These calculated values have been blurred a little, so none is exact

Crystal  Symmetry  System  Theory  Remark  Result
4H-SiC  P6_3mc  vanadium atom occupying a Si lattice site paired with a Ge atom occupying a Si lattice site  approximate HSE06  -  pairing energy for Ge_{Si}[0] + vanadium_{Si}[0] ⇌ (Ge_{Si}-vanadium_{Si})[0] (energy released on pairing) 0.53 eV
HfZrO4  Pc  Vac_{O}-Ta_{Hf}, an ordered alloy  approximate HSE06  some electrons of Ta_Hf–v_O(-5) may be the host's own; Ta_Hf–v_O(-5) may not be converged; some electrons of Ta_Hf(-3) may be the host's own  pairing energy for Ta_{Hf}[−3] + Vac_{O}[−2] ⇌ (Ta_{Hf}-Vac_{O})[−5] (energy released on pairing) 0.31 eV
monoclinic HfO2  P2_1/c  Ti_{Hf}-Lu_{Hf}  approximate HSE06  -  pairing energy for Lu_{Hf}[−1] + Ti_{Hf}[−1] ⇌ (Lu_{Hf}-Ti_{Hf})[−2] (energy released on pairing) -0.13 eV
zinc-blende InP  F-43m  Sn on In's site next to Sn on In's site  approximate HSE06  -  pairing energy for neutral pair from neutral constituents (energy released on pairing) -0.54 eV
Si  -  Vac_{Si}-Zn_{Si}  approximate HSE06  -  pairing energy for EF at the VBM (energy released on pairing) 2.35 eV
fluorite CaF2  -  Vac_{Ca}-Na_{Ca}  approximate HSE06  the host may rearrange around Na_Ca–v_Ca(0); the host may rearrange around v_Ca(0)  pairing energy for Na_{Ca}[0] + Vac_{Ca}[0] ⇌ (Na_{Ca}-Vac_{Ca})[0] (energy released on pairing) 0.69 eV
GaN  -  Vac_{Ga}-Ca_{Ga}  approximate HSE06  the host may rearrange around Ca_Ga–v_Ga(0); Ca_Ga–v_Ga can rearrange into a lower defect  pairing energy for neutral pair from neutral constituents (energy released on pairing) 2 eV
CuAu-I ordered InGaAs2  -  Vac_{As}-Si_{In}, an ordered alloy  approximate HSE06  the host may rearrange around Si_In–v_As(0)  pairing energy for Si_{In}[+1] + Vac_{As}[+1] + 2 e⁻ ⇌ (Si_{In}-Vac_{As})[0] (energy released on pairing) -0.33 eV
bixbyite Y2O3  -  Si_{Y}-Ca_{Y}  approximate HSE06  -  pairing energy for Ca_{Y}[−1] + Si_{Y}[+2] ⇌ (Ca_{Y}-Si_{Y})[+1] (energy released on pairing) 1.13 eV
corundum (Al2O3)  -  N_{O}-C_{O}  approximate HSE06  -  pairing energy for C_{O}[−2] + N_{O}[−1] ⇌ (C_{O}-N_{O})[−3] (energy released on pairing) -0.01 eV
alpha-quartz SiO2  -  Zr_{Si}-Mg_{Si}  approximate HSE06  Mg_Si–Zr_Si(0) has rearranged away from the named sites; the host may rearrange around Mg_Si–Zr_Si(0); the host may rearrange around Mg_Si(0)  pairing energy for neutral pair from neutral constituents (energy released on pairing) 2.38 eV
beta-Ga2O3  C2/m  Mg_{Ga}-Al_{Ga}  approximate HSE06  -  pairing energy for neutral pair from neutral constituents (energy released on pairing) 0.29 eV
rutile GeO2  P42/mnm  F on O's site next to a vacancy of O  approximate HSE06  -  pairing energy for EF at the VBM (energy released on pairing) -0.37 eV
zircon (ZrSiO4)  -  N_{O}-La_{Zr}  approximate HSE06  -  pairing energy for La_{Zr}[−1] + N_{O}[−1] ⇌ (La_{Zr}-N_{O})[−2] (energy released on pairing) -0.38 eV